# Surrogate-model predictions for materials that may not exist

tetragonal BiIn$_3$ (I-42d) by ML-r2SCAN+rVV10 => enthalpy of formation 0.08 eV atom⁻¹